Machine-learning estimates, not calculations

[ML-predicted HSE06] 4H-SiC, nearest-neighbor pair of a Pd_Si substitution and substitutional Cl on the Si sublattice: complex binding energy with E_F at the conduction band's bottom = 0.24 eV
[estimated HSE06] HfO2 (Pca21), extra, interstitial Co atom paired with an O_i interstitial: binding energy (Fermi level at the conduction band's bottom) = 0.06 eV
[ML-HSE06] theta-Al2O3 (C2/m), manganese atom at an interstitial site beside substitutional scandium on the aluminum sublattice: binding energy associated with Sc_Al(0) + Mn_i(+1) → Sc_Al–Mn_i(+1) = 0.19 eV